# Values estimated by a neural network for materials that may not exist (not calculations)

Calculations on As3Ru4 (Pnma) with ML-r2SCAN yield a modulus of rigidity of 72 GPa.

With ML-r²SCAN+rVV10, we obtain for a-In2O3-Y2O3 (molar ratio 94:6) (remark: a learned potential made the glass) a Young's modulus E of 109 GPa.

With ML-r2SCAN, we obtain for AlCd (Pm-3m) a bulk resistivity at room temperature of 5.3 μΩ cm.

Calculations on the ZrVSi/BP(001) metal-semiconductor junction with ML-r2SCAN yield a specific interfacial energy of 0.85 J m⁻².